Learned estimates of DFT results for real and hypothetical materials (not first-principles results).

With ML-r²SCAN, we obtain for Bi2 Cu2 Ni5 Rh1 V1 (P3m1) a C_abs/V of a small sphere in water (400–700 nm) of 13.1 μm²/μm³. With ML-r²SCAN, we obtain for La3NbSn20 (I-43m) a C_abs/V of a small sphere in water (400–700 nm) of 10.1 μm²/μm³. With ML-r²SCAN, we obtain for Pd2 Zn4 Zr1 (I4/mmm) a C_abs/V of a small sphere in water (400–700 nm) of 18.2 μm²/μm³. With ML-r²SCAN, we obtain for AgMg (P1) a C_abs/V of a small sphere in water (400–700 nm) of 14.4 μm²/μm³. Calculations on TiPtZn (Cmcm) with ML-r²SCAN yield a C_abs/V of a small sphere in water (400–700 nm) of 15.2 μm²/μm³. Calculations on Al1 Ca1 Cu1 (C2/m) with ML-r²SCAN yield a C_abs/V of a small sphere in water (400–700 nm) of 23.9 μm²/μm³. With ML-r²SCAN, we obtain for Ag4 Ba2 Co1 Ga3 (R-3) a C_abs/V of a small sphere in water (400–700 nm) of 25.3 μm²/μm³. With ML-r²SCAN, we obtain for Al2RhS4 (Imma) a C_abs/V of a small sphere in water (400–700 nm) of 7.67 μm²/μm³.